ML estimates for real and hypothetical materials (not simulated directly):

Formula  Symmetry  Case  Method  Remark  Result
(100) La2GaTe3 surface  #129  -  ML-r²SCAN+rVV10  -  electron work function 3.77 eV
interface of CaxPb1−xHfO3 (x = 0.5) with SrTiO3 on a (001) Sr0.5Pb0.5SnO3 substrate  -  -  an ML model of a dielectric-dependent hybrid with spin–orbit coupling  this method failed a lab check  ΔEv (Ca0.5Pb0.5HfO3 relative to SrTiO3) 0.55 eV
CaBe2N2  I4/mcm  Be vacancy  ML-r²SCAN with HSE06 band edges  further charges may be stable  (0/-) charge transition level above the VBM 1.19 eV
(130) Er5O4N2 surface  #63  -  ML-r²SCAN  -  electron work function 1.88 eV
MgP2  P63/mmc  -  ML-HSE  -  estimated Eg 0.73 eV
Pbcn CaNb2O6(010)/P-4m2 AlInAs2(100) [zincblende (110)] stack  -  -  ML-r²SCAN+rVV10 with HSE06 band edges  -  ΔEv (CaNb2O6 relative to AlInAs2) -3.90 eV
Cd6Zn(SH)S6Cl  #25  -  ML-r²SCAN+rVV10  -  effective mass of holes 1.25 m_e
MgHg2Se3  #44  -  ML-r²SCAN and r²SCAN+rVV10  -  static dielectric constant ε0 15.7
Ti3Cr3Cu10Si4O22  Pnma  -  ML-r²SCAN+U  -  estimated Eg 1.09 eV
Bi2OS2  #63  -  ML-r²SCAN  -  estimated Eg 1.25 eV
Ca4P6N12S  #217  -  ML-r²SCAN  -  static dielectric constant ε0 11.0
yttrium  #194  Zn as a dilute alloying solute  ML-r²SCAN  -  solution energy relative to the elemental solute -0.21 eV
NaAlMgWO6  #4  Va_O× center, oxygen-rich environment  ML-r²SCAN  -  energy of formation 5.97 eV
Tl8Zn5C2I2O20  #2  -  ML-HSE  -  static dielectric constant ε0 19.3
R-3 CaPtF6(11-20)/P4/nmm Ba2OTe(001) stack  -  -  ML-r²SCAN+rVV10 with HSE06 band edges  -  ΔEv (CaPtF6 relative to Ba2OTe) -3.55 eV
HgAlAsSe  #160  Va_As× center, arsenic-rich environment  ML-r²SCAN+rVV10  -  energy of formation 3.15 eV